Surrogate-model predictions

In on Al's site next to Ti on La's site in rhombohedral LaAlO3 (R-3c) was studied in surrogate HSE06 (remark: shallow levels aren't counted), where its E$_{c}$ − ε(-1/0) equals 0.77 eV.
Within ML-predicted HSE06, the P–Sr complex (P$_{S}$–Sr$_{Mo}$) in 2H-MoS$_{2}$ is found to have a pairing energy for neutral defects (energy released on pairing) of 1.14 eV.
Within ML-estimated HSE06, Be on Hf's site next to a vacancy of Hf in monoclinic HfO2 (P21/c) (remark: shallow levels aren't counted) is found to have an E$_{c}$ − ε(-5/-4) of 2.88 eV.
Zn diffusing interstitially in diamond-cubic C (Fd-3m) (net charge 0) was studied in surrogate r2SCAN, where its migration barrier equals 3.07 eV.
The Zn–Zn complex (Zn$_{i}$–Zn$_{i}$) in ZnO was studied in ML-estimated HSE06, where its pairing energy for (Zn$_{i}$-Zn$_{i}$)[+2] from Zn$_{i}$[+2] + Zn$_{i}$[+2] + 2 e⁻ (energy released on pairing) equals -0.53 eV.
The Nb–W complex (Nb$_{Zr}$–W$_{Zr}$) in monoclinic ZrO$_{2}$ was studied in surrogate HSE06, where its pairing energy for neutral defects (energy released on pairing) equals 0.09 eV.
A Zn-for-B substitution complexed with the H interstitial in hexagonal boron nitride was studied in ML-estimated HSE06, where its pairing energy for (Zn$_{B}$-H$_{i}$)[+1] from Zn$_{B}$[0] + H$_{i}$[+1] (energy released on pairing) equals 1.34 eV.
Mg on Si's site next to Na on Si's site in α-quartz SiO2 (P3221) was studied in surrogate HSE06, where its pairing energy for (Mg$_{Si}$-Na$_{Si}$)[-1] from Mg$_{Si}$[0] + Na$_{Si}$[-1] (energy released on pairing) equals 3.98 eV.
Within ML-HSE06, Mg diffusing interstitially in 4H-SiC (P6$_{3}$mc) (net charge 0) is found to have a migration barrier of 2.04 eV.
The Te–vacancy complex (Te$_{O}$–Va$_{O}$) in cassiterite (SnO$_{2}$) was studied in surrogate HSE06, where its pairing energy for (Te$_{O}$-Va$_{O}$)[0] from Te$_{O}$[0] + Va$_{O}$[0] (energy released on pairing) equals 0.91 eV.
Within ML-estimated HSE06, the Zn–vacancy complex (Zn$_{Ge}$–Va$_{Ge}$) in tetragonal GeO$_{2}$ (remark: shallow levels aren't counted) is found to have an ε(-5/-4) − E$_{v}$ of 2.58 eV.
Within estimated HSE06, Sb migration by the vacancy mechanism in CdTe (F-43m) (zinc-blende, on Cd's site, paired with a vacancy of Cd, charge +1) is found to have a migration barrier of 1.69 eV.
The Cl–W complex (Cl$_{O}$–W$_{Ga}$) in monoclinic Ga$_{2}$O$_{3}$ was studied in surrogate HSE06, where its pairing energy for (Cl$_{O}$-W$_{Ga}$)[+1] from Cl$_{O}$[+1] + W$_{Ga}$[0] (energy released on pairing) equals 0.01 eV.
Within ML-predicted HSE06, the vacancy–Cu complex (Va$_{Ca}$–Cu$_{i}$) in CaF$_{2}$ (Fm-3m) is found to have a pairing energy for neutral defects (energy released on pairing) of 11.05 eV.
Te on As's site next to Ti on Ga's site in zinc-blende GaAs (F-43m) was studied in estimated HSE06, where its pairing energy for (Te$_{As}$-Ti$_{Ga}$)[+1] from Te$_{As}$[+1] + Ti$_{Ga}$[0] (energy released on pairing) equals 0.15 eV.
Pd migration by the interstitial mechanism in WSe2 (P63/mmc) (bulk 2H, charge 0) was studied in estimated r2SCAN, where its migration barrier equals 1.03 eV.
Within ML-predicted HSE06, a vacancy of Hf next to interstitial vanadium (V, which isn't a vacancy) in HfSiO4 (I41/amd) is found to have a pairing energy for (Va$_{Hf}$-vanadium$_{i}$)[-3] from Va$_{Hf}$[-4] + vanadium$_{i}$[+1] (energy released on pairing) of 3.84 eV.
The Cl–Mn complex (Cl$_{N}$–Mn$_{Al}$) in AlN was studied in ML-HSE06, where its pairing energy for (Cl$_{N}$-Mn$_{Al}$)[+1] from Cl$_{N}$[+2] + Mn$_{Al}$[-1] (energy released on pairing) equals 1.72 eV.
Within estimated HSE06, the Ba–Si complex (Ba$_{Cu}$–Si$_{O}$) in Cu$_{2}$O (Pn-3m) is found to have a pairing energy for neutral defects (energy released on pairing) of 0.18 eV.
The Ga–La complex (Ga$_{Zn}$–La$_{In}$) in InGaZnO$_{4}$ (P2/m) (ordered alloy) was studied in ML-HSE06, where its pairing energy for neutral defects (energy released on pairing) equals 0.05 eV.
The B–P complex (B$_{Mg}$–P$_{O}$) in MgO was studied in ML-estimated HSE06 (remark: shallow levels aren't counted), where its ε(+1/+2) − E$_{v}$ equals 1.98 eV.
Within ML-estimated HSE06, the Li–Sn complex (Li$_{In}$–Sn$_{In}$) in InP (remark: shallow levels aren't counted) is found to have an ε(-1/0) − E$_{v}$ of 0.14 eV.
The As–B complex (As$_{N}$–B$_{Si}$) in β-Si$_{3}$N$_{4}$ was studied in ML-predicted HSE06, where its pairing energy for (As$_{N}$-B$_{Si}$)[-1] from As$_{N}$[0] + B$_{Si}$[-1] (energy released on pairing) equals 0.8 eV.
The B–Ga complex (B$_{Si}$–Ga$_{Si}$) in Si was studied in ML-HSE06 (remark: shallow levels aren't counted), where its E$_{c}$ − ε(-2/-1) equals 0.7 eV.